Estimates from a network trained on simulations.

Crystal	Space group	System	Method	Remark	Result
Cs₂F₇RbSi	Cmmm, #65	Rb-site vacancy (V_Rb)	ML-HSE06	further charges may be stable	transition level above valence band (+1/0) 0.40 eV
AlGa₁₁O₁₈	P3, #143	(101̄0)-oriented surface	ML-r2SCAN	-	ionization energy 7.19 eV
Lu₂MgO₆Ti	P2₁/c, #14	P substitutional on O (P_O)	ML-HSE06	further charges may be stable	transition level above valence band (+1/0) 3.20 eV
bilayer ZnI2	-	-	ML-r²SCAN+rVV10	this method failed a lab check	work of separation 0.189 J/m²
IrMnZn₂	I4/mmm, #139	-	ML-r2SCAN	-	energy of formation -0.32 eV/atom
CaMgP2Se6	R3	-	ML-r²SCAN+rVV10	-	bulk modulus 25.1 GPa
P₆Sb₄Se₁₈	P2₁/c, #14	-	ML-r²SCAN+rVV10	-	hole mass 1.80 m_e
Ge₄Rh	R3̄m, #166	(112̄3)-oriented surface	ML-LDA	-	surface energy 0.94 J/m2
MoAlGe	Cmcm	(031) surface	ML-r2SCAN	-	work function 4.45 eV
Cl₁₈Cs₂Mo₃Zr	Pc, #7	-	ML-r²SCAN+U+rVV10	without LO-TO splitting	top optical phonon 405 cm-1
La₄MgO₈	R3̄m, #166	-	ML-r²SCAN+U, with HSE06's ε∞	-	static permittivity 26.1
crystalline Ta3V on amorphous ZrO2	-	-	ML-r2SCAN	a learned potential made the glass; this method failed a lab check	effective work function 3.68 eV
RaMgPH	P3m1	-	ML-r2SCAN	-	estimated band gap 2.29 eV
copper on Ga₂AsSb(001)	-	-	ML-r2SCAN	-	interface energy 0.95 J/m²
O₃SnSr	Pnma, #62	Br substitutional on O (Br_O)	ML-r²SCAN with HSE06 band edges	further charges may be stable	transition level above valence band (+1/0) 3.52 eV
Ge₄S₉Si₂	P3̄, #147	-	ML-r²SCAN and r²SCAN+rVV10	-	static permittivity 9.0
NdO₃V	P1̄, #2	-	ML-r²SCAN+U	4f levels left out	estimated band gap 1.25 eV
Al0.25Ga0.75Sb/In0.4375Al0.5625As0.125Sb0.875 on Cd0.9375Mg0.0625S(110)	-	-	ML-HSE06 + SOC	this method failed a lab check	electron barrier from the first layer into the second -0.06 eV
ThAg2As2	P-3m1	As on Th's site	ML-DD-RSH-CAM	further charges may be stable	transition level above valence band (+1/0) 0.24 eV
C₁₄H₂₆CoO₆	P1̄, #2	(101̄)-oriented surface	ML-r²SCAN+rVV10	-	ionization energy 3.82 eV
WZr3Si2	C2/m	-	ML-r2SCAN	-	plasma frequency 2.48 eV
Nd3Ni2Al5	P4/mbm	(101) surface	ML-r2SCAN	-	surface energy 1.29 J/m2
BaGe₇P₁₀	P1, #1	(011̄)-oriented surface	ML-r2SCAN	-	surface energy 0.65 J/m2
As₂O₃₃Re₆V₄	P1, #1	-	ML-HSE06	-	energy of formation -1.75 eV/atom
Al₃BeO₁₆RbSi₅	P1̄, #2	-	ML-r²SCAN+rVV10	-	energy of formation -3.12 eV/atom
CsErCdTe3	Cmcm	-	ML-r²SCAN and r²SCAN+rVV10	-	static permittivity 11.7
MoNb/silica interface	-	-	ML-r2SCAN	a learned potential made the glass; this method failed a lab check	effective work function 3.93 eV
MoSSe monolayer (Se side down) contacted by ruthenium(101̄1)	-	-	ML-r²SCAN+rVV10 with HSE06 band edges	this method failed a lab check	electron barrier 0.98 eV
potassium niobate/sodium tantalate heterostructure on a (001) NdScO₃ substrate	-	-	an ML model of a dielectric-dependent hybrid + SOC	this method failed a lab check	hole barrier from the first layer into the second 0.24 eV
ZrNiRhW3O9	P2/m	-	ML-r²SCAN+U+rVV10	-	estimated band gap 0.24 eV
IrScY₂	Imm2, #44	-	ML-r2SCAN	-	plasma frequency 3.06 eV
Mo₆NiS₉Sr	I4/m, #87	-	ML-r2SCAN	-	estimated band gap 0.08 eV